{"compound": "Ta2AgAs", "space_group": "R-3m, no. 166", "method": "ML-r2SCAN", "stiffness matrix element C44 [GPa]": 52.8}
{"compound": "Ho3Ir3Ge8", "space_group": "Immm, no. 71", "method": "ML-r2SCAN", "stiffness matrix element C44 [GPa]": 59.4}
{"compound": "Sr2PdCu3Ge4", "space_group": "P-4m2, no. 115", "method": "ML-r2SCAN", "stiffness matrix element C44 [GPa]": 41.2}
{"compound": "Fe4CP2N", "space_group": "P-3m1, no. 164", "method": "ML-r2SCAN", "stiffness matrix element C44 [GPa]": 104.8}
{"compound": "La2Mg16Al", "space_group": "R3m, no. 160", "method": "ML-r2SCAN", "stiffness matrix element C44 [GPa]": 35.1}
{"compound": "Ni5AlP", "space_group": "P4/mmm, no. 123", "method": "ML-r2SCAN", "stiffness matrix element C44 [GPa]": 117.1}
{"compound": "Pd5Rh4Ag", "space_group": "I-4m2", "method": "ML-r2SCAN", "stiffness matrix element C44 [GPa]": 95.2}
{"compound": "Pd3As", "space_group": "Cmcm, no. 63", "method": "ML-r2SCAN", "stiffness matrix element C44 [GPa]": 36.6}